Surrogate-model predictions for real and hypothetical materials.

1. CoRb₂F₄ [I4/mmm], 300 K: ML-r²SCAN+U isotopically pure lattice thermal conductivity 2.47 W/(m K)
2. RuMgPb₂S₆ [P4₁2₁2], 300 K: ML-r2SCAN isotopically pure lattice thermal conductivity 1.36 W/(m K)
3. InRbAs [C2/m], 300 K: ML-r²SCAN+rVV10 isotopically pure lattice thermal conductivity 2.07 W/(m K)
4. GaBa₃O₄Cl [Pnma], 300 K: ML-r²SCAN+rVV10 isotopically pure lattice thermal conductivity 1.15 W/(m K)
5. CdSrF₄ [I4₁/a]: ML-r2SCAN mean lattice thermal conductivity with one isotope of each element at 300 K by the Boltzmann equation in r2SCAN 1.64 W/(m K)
6. CoBaOS [P6₃mc], 300 K: ML-r2SCAN isotopically pure lattice thermal conductivity 5.4 W/(m K)
7. Ta₆La₂TeS₁₂ [R3], temperature: 300: ML-r²SCAN+rVV10 mean lattice thermal conductivity with one isotope of each element at 300 K by the Boltzmann equation in r2SCAN 3.8 W/(m K)
8. GaIn₂₁Al₂P₂₄ [P2₁], 300 K: ML-r²SCAN+rVV10 isotopically pure lattice thermal conductivity 27.5 W/(m K)
9. Ca5Ge2N6 [C2/c], at 300 K: ML-r2SCAN isotopically pure lattice thermal conductivity 1.65 W/(m K)
10. C14H8Cl4K2O5 [C2/c], at 300 K: ML-r²SCAN+rVV10 isotopically pure lattice thermal conductivity 0.91 W/(m K)
11. SnRbSb [P3m1], temperature: 300: ML-r2SCAN mean lattice thermal conductivity with one isotope of each element at 300 K by the Boltzmann equation in r2SCAN 2.02 W/(m K)
12. CoAl31O48 [R3]: ML-r2SCAN mean lattice thermal conductivity with one isotope of each element at 300 K by the Boltzmann equation in r2SCAN 27.6 W/(m K)